Estimates, from a fitted model

For each compound: ML-estimated index of refraction; ML-estimated formation energy [eV atom⁻¹]; ML-estimated highest phonon frequency [meV]; ML-estimated bulk modulus K [GPa]
BaLa2Si3O10: 1.76, -3.50, 126, 90
AlKO₈Se₂ (P321): 1.62, -1.59, 123, 33
LiC2AuN2: 1.83, 0.09, 280, 19
Al2SiO4.09Br1.91H0.09: 1.64, -2.81, 175, 45
O₁₁Te₄Y₂: 2.09, -2.02, 98.0, 60
CaClH2LiO3: 1.59, -1.88, 339, 37
Mg₂.₄₄Fe₀.₅₆P₂O₈: 1.60, -2.81, 142, 110
SrN₂O₅.₇Se₀.₃: 1.64, -1.15, 179, 34
Cl₂Cs₆N₂Zn: 1.98, -0.92, 63.1, 16
Re2Mo2O13: 2.36, -1.72, 136, 46
Br₄CuH₄O₂Rb₂ (P4₂/mnm): 1.71, -1.20, 271, 16
Zr₀.₈₄Y₀.₁₆O₁.₈₉₃ (Fm3̄m): 2.17, -3.79, 96.0, 180
LiMnO₆Si₂: 1.80, -2.77, 131, 110
B₃F₃O₁₃Pt₁₀: 2.58, -1.10, 145, 200
Br₇Co₃Rb: 1.91, -0.96, 31.9, 14
H₃NiO₇SeY: 1.73, -1.67, 276, 72